Compound & Theory & Remark & Static relative permittivity \\
\hline
glassy GeO2/Al2O3-doped SiO2 (5.1 mol% GeO2 and 2 mol% Al2O3) & ML-r2SCAN meta-GGA & a learned potential made the glass & 3.91 \\
a-Ir63La37 (mass density 2.637 g cm⁻³) & ML-r2SCAN meta-GGA & a learned potential made the glass & 17.8 \\
glassy Se55Nb24As21 & ML-r2SCAN meta-GGA & a learned potential made the glass & 14.7 \\
amorphous Al54Ta46 oxide & ML-r2SCAN meta-GGA & a learned potential made the glass & 12.2 \\
glassy ZnO-SiO2-Al2O3-WO3 (38.3 mol% SiO2, 9.3 mol% Al2O3 and 8.7 mol% WO3, balance ZnO) & ML-r2SCAN meta-GGA & a learned potential made the glass & 8.0 \\
amorphous Hf84Ge16 oxynitride with 5% N & ML-r2SCAN meta-GGA & a learned potential made the glass & 17.6 \\
amorphous Ge21Si10S51Te18 & ML-r2SCAN meta-GGA & a learned potential made the glass & 8.4 \\
glassy Y2O3/SiO2-doped HfO2 (13 mol% Y2O3 and 7.9 mol% SiO2) & ML-r2SCAN meta-GGA & a learned potential made the glass & 18.0 \\
amorphous Si36Mg35Y20Al9 oxynitride with 22% N & ML-r2SCAN meta-GGA & a learned potential made the glass & 10.7 \\
glassy SiO2-Ta2O5-HfO2 (36.4 mol% HfO2 and 21.2 mol% Ta2O5, balance SiO2) & ML-r2SCAN meta-GGA & a learned potential made the glass & 10.8 \\
glassy Al2O3-Ta2O5 (48 mol% Ta2O5, balance Al2O3) & ML-r2SCAN meta-GGA & a learned potential made the glass & 12.3 \\
amorphous Si57Al38Ta5 oxide & ML-r2SCAN meta-GGA & a learned potential made the glass & 5.33 \\